Surrogate-model predictions for real and hypothetical materials:

Zn(0001) on W-ended W2B(001) (CuAl2 structure)
functional: ML-r2SCAN+rVV10
remark: this method failed a lab check
work of separation: 3.31 J/m²

WSi2(110) with a CuAu(101) overlayer
functional: ML-r2SCAN+rVV10
remark: this method failed a lab check
work of separation: 2.81 J/m²

Li2O(111) with a Cu(111) overlayer
functional: ML-r2SCAN+rVV10
remark: this method failed a lab check
work of separation: 0.62 J/m²

Na(110) on BN(0001) (layered boron nitride structure)
functional: ML-r2SCAN+rVV10
remark: this method failed a lab check
work of separation: 0.20 J/m²

Cu3Au(111) on SrO(001) (rock salt structure)
functional: ML-r2SCAN+rVV10
remark: this method failed a lab check
work of separation: 0.88 J/m²

AlF3(01−12) with a CuZn(110) overlayer
functional: ML-r2SCAN+rVV10
remark: this method failed a lab check
work of separation: 0.35 J/m²

Ta-ended tungsten carbide-type TaN(0001) with a Li(110) overlayer
functional: ML-r2SCAN+rVV10
remark: this method failed a lab check
work of separation: 2.46 J/m²

4H-type SiC(11−20) with a Na(110) overlayer
functional: ML-r2SCAN+rVV10
remark: this method failed a lab check
work of separation: 1.28 J/m²

Pt(001) on NbC(001) (rock salt structure)
functional: ML-r2SCAN+rVV10
remark: this method failed a lab check
work of separation: 3.49 J/m²

AlF3(10−10) with a Ti(0001) overlayer
functional: ML-r2SCAN+rVV10
remark: this method failed a lab check
work of separation: 1.45 J/m²

Cu3Au(111) on Sr-ended SrZrO3(101) (orthorhombic perovskite structure)
functional: ML-r2SCAN+rVV10
remark: this method failed a lab check
work of separation: 1.01 J/m²

Pb(001) on Sc2Si2O7(110) (thortveitite structure)
functional: ML-r2SCAN+rVV10
remark: this method failed a lab check
work of separation: 0.33 J/m²

CaO(110) with a Mg(0001) overlayer
functional: ML-r2SCAN+rVV10
remark: this method failed a lab check
work of separation: 1.27 J/m²

MgWO4(−111) with a V(110) overlayer
functional: ML-r2SCAN+rVV10
remark: this method failed a lab check
work of separation: 2.61 J/m²

O-ended PdCoO2(0001) with a Cu(111) overlayer
functional: ML-r2SCAN+rVV10
remark: this method failed a lab check
work of separation: 2.89 J/m²

Ti5Si3(10−10) with a Hf(0001) overlayer
functional: ML-r2SCAN+rVV10
remark: this method failed a lab check
work of separation: 3.99 J/m²

HfSi(210) with a Zn(0001) overlayer
functional: ML-r2SCAN+rVV10
remark: this method failed a lab check
work of separation: 1.86 J/m²

α-cristobalite-type SiO2(111) with a K(110) overlayer
functional: ML-r2SCAN+rVV10
remark: this method failed a lab check
work of separation: 0.94 J/m²

Sr-ended SrHfO3(101) with a Pb(001) overlayer
functional: ML-r2SCAN+rVV10
remark: this method failed a lab check
work of separation: 0.53 J/m²

V2O5(001) with a Li(110) overlayer
functional: ML-r2SCAN+rVV10
remark: this method failed a lab check
work of separation: 3.49 J/m²

Mg2SiO4(100) with a Na(110) overlayer
functional: ML-r2SCAN+rVV10
remark: this method failed a lab check
work of separation: 0.71 J/m²

Mo5Si3(101) with a La(001) overlayer
functional: ML-r2SCAN+rVV10
remark: this method failed a lab check
work of separation: 3.08 J/m²

Au(001) on PbO(001) (litharge structure)
functional: ML-r2SCAN+rVV10
remark: this method failed a lab check
work of separation: 0.77 J/m²

MgTiO3(10−14) with a CoAl(110) overlayer
functional: ML-r2SCAN+rVV10
remark: this method failed a lab check
work of separation: 1.16 J/m²

β-silicon nitride-type Si3N4(10−10) with a Cu(001) overlayer
functional: ML-r2SCAN+rVV10
remark: this method failed a lab check
work of separation: 2.07 J/m²

CaTiO3(100) with a Rh(001) overlayer
functional: ML-r2SCAN+rVV10
remark: this method failed a lab check
work of separation: 1.49 J/m²

Co-ended CoSi(111) with a Pd(111) overlayer
functional: ML-r2SCAN+rVV10
remark: this method failed a lab check
work of separation: 3.85 J/m²

Pt(111) on WB(112) (α-MoB structure)
functional: ML-r2SCAN+rVV10
remark: this method failed a lab check
work of separation: 4.37 J/m²

Nb2O5(110) with an Os(0001) overlayer
functional: ML-r2SCAN+rVV10
remark: this method failed a lab check
work of separation: 1.39 J/m²

Li(110) on MgO(110) (rock salt structure)
functional: ML-r2SCAN+rVV10
remark: this method failed a lab check
work of separation: 1.83 J/m²

CuZn(110) on C(110) (diamond structure)
functional: ML-r2SCAN+rVV10
remark: this method failed a lab check
work of separation: 3.29 J/m²

KBr(110) with a Pt3Sn(111) overlayer
functional: ML-r2SCAN+rVV10
remark: this method failed a lab check
work of separation: 0.48 J/m²